* AlSb–Ga0.875Al0.125Sb heterointerface, coherently strained to (001)-oriented In0.75Al0.25As: ML-HSE06 + spin-orbit coupling (remark: this method failed a lab check) hole barrier from the first layer into the second -0.40 eV
* (001) DyCoRe surface (P4/nmm, no. 129): ML-r2SCAN work function 2.74 eV
* NbRhSn (F-43m), interstitial H: an ML model of the study of a defect (r2SCAN+rVV10, against HSE06's band edges) (remark: further charges may be stable) defect's formation energy in mid-gap, under the growth that favours it 1.10 eV
* Cd3MgO4 (Pmn21), (210) surface, from the bulk band edges: ML-r2SCAN ionization energy 5.96 eV
* Cu5Au6As (Immm, no. 71): ML-r2SCAN shear modulus 24.3 GPa
* TlDy3Te2 (Immm): ML-r2SCAN energy of formation -1.24 eV/atom
* crystalline AlW on amorphous Al2O3: ML-r2SCAN (remark: a learned potential made the glass) unrelaxed work of separation 2.29 J/m²
* (110) Rb2CdSnSe4 surface (I-42m, no. 121): ML-r2SCAN surface energy 0.26 J/m2